All values below are estimates from a machine-learned model of what the named method would give, not calculations or measurements. Some random noise has been added.

Surrogate HSE binding energy E_b for neutral defects (positive means attraction) for the As–Ta complex (As_S–Ta_i) in 2H-MoS2 (P6_3/mmc): 1.9 eV.
The surrogate r²SCAN prediction for the work of adhesion (energy per area to part the interface into relaxed surfaces, leaving the impurity where the energy is lower) of a film of Co (0001) on N-ended δ-MoN-structured MoN (112̄0) with 3.6 atoms of Cr per square nanometre at the interface (remark: not checked against measurements) is 2.94 J/m^2.
Surrogate HSE puts the pairing energy (isolated defects minus complex) for neutral pair from neutral constituents for a defect pair of a F-on-Se substitution and an Al interstitial in cubic ZnSe at 2.4 eV.
In this work, the association energy (neutral pair from neutral constituents, > 0 is attractive) for La on Al's site next to vanadium on Al's site in α-Al2O3 (R-3c) at the surrogate HSE level is 0.9 eV.
For the relaxed separation energy per unit area of the NiAl (110)/rhombohedral oxyfluoride-structured YOF (0001) stack with Cl at 0.38 monolayer coverage between the layers (remark: this method failed a lab check: a work of adhesion's change between two substrates), surrogate r²SCAN+rVV10 yields 0.2 J/m^2.
Method: surrogate HSE; property: pairing energy (neutral pair from neutral constituents, energy cost of separating the pair); structure: a defect pair of hafnium incorporated on the boron sublattice and gallium incorporated on the boron sublattice (Hf_{B}–Ga_{B}) in zinc-blende BN; value: 0.7 eV.
In this work, the attachment energy (one extra neutral interstitial joining a neutral cluster, positive if bound) for C at an interstitial site added to a complex of one vacancy and three Ge on adjoining lattice sites in Si-I at the surrogate HSE level is about 5.5 eV.
The table lists the surrogate r²SCAN best-site segregation energy for a substitutional P atom at the interface that SiGe (110) forms with NbC (remark: an idealized interface) as -2.07 eV.
This section concerns substitutional N at the interface of Ti₅Ge₃ on Ge (100) (remark: an idealized interface), whose segregation energy per dopant atom in surrogate r²SCAN is -3.3 eV.
For Mn incorporated on the Ti sublattice next to a vacant O site (Mn_Ti–Va_O) in rutile (titanium(IV) oxide), the E_bind for neutral pair from neutral constituents (positive = bound) at the surrogate HSE level of theory is 2.07 eV.
Estimated segregation energy (best interface site versus semiconductor bulk, negative values favour pile-up) for S occupying one Ge site in the interfacial region of Na/Ge (111) (remark: an idealized interface) (surrogate r²SCAN): -3.73 eV.
At the surrogate r²SCAN level, the segregation energy (best interface site versus semiconductor bulk, negative values favour pile-up) for Ti₅Sn₃ (relaxed from COD 1541129) on Si (111) with Ga at a site normally held by Si at the interface (remark: an idealized interface) is -0.62 eV.
When the Al–Ni complex (Al_{C}–Ni_{C}) in cubic diamond (C) is treated with surrogate HSE, the E_bind (neutral defects, energy released on pairing) is 1.8 eV.
